Estimated by a model fitted to DFT

Compound & Space group & Case & Functional & Remark & Result \\
\hline
β-Ga2O3 & C2/m & Ti on Ga's site next to interstitial Ga & ML-predicted hybrid DFT (HSE06) & shallow levels aren't counted & (+/3+) thermodynamic transition level above the valence band edge 3.63 eV \\
4H-silicon carbide & P6$_{3}$mc & zinc–silicon defect pair (Zn$_{C}$–Si$_{C}$) & ML-hybrid DFT (HSE06) & - & association energy for Fermi energy at the valence band edge (> 0 is attractive) 1.12 eV \\
alpha-stannous oxide & P4/nmm & tellurium–copper defect pair (Te$_{O}$–Cu$_{Sn}$) & estimated hybrid DFT (HSE06) & - & association energy for neutral pair from neutral constituents (> 0 is attractive) 0.79 eV \\
o-hafnium dioxide & Pca2$_{1}$ & iron–tin defect pair (Fe$_{i}$–Sn$_{Hf}$) & ML-estimated hybrid DFT (HSE06) & - & association energy for neutral pair from neutral constituents (> 0 is attractive) 0.25 eV \\
corundum (aluminium oxide) & - & yttrium–indium defect pair (Y$_{Al}$–In$_{Al}$) & surrogate hybrid DFT (HSE06) & - & association energy for (In$_{Al}$-Y$_{Al}$)$^{+}$ formed from In$_{Al}^{0}$ + Y$_{Al}^{+}$ (> 0 is attractive) 0.14 eV \\
diamond cubic silicon & - & fluorine–selenium defect pair (F$_{i}$–Se$_{Si}$) & ML-predicted hybrid DFT (HSE06) & shallow levels aren't counted & (0/+) thermodynamic transition level below the conduction band edge 0.03 eV \\
La$_{2}$O$_{3}$ (lanthanum(III) oxide) & P-3m1 & migration of the zirconium interstitial, hexagonal, charge state +4 & ML-estimated hybrid DFT (HSE06) & - & migration barrier 1.63 eV \\
diamond-cubic germanium & - & oxygen–manganese defect pair (O$_{i}$–Mn$_{i}$) & ML-predicted hybrid DFT (HSE06) & shallow levels aren't counted & (+/2+) thermodynamic transition level above the valence band edge 0.12 eV \\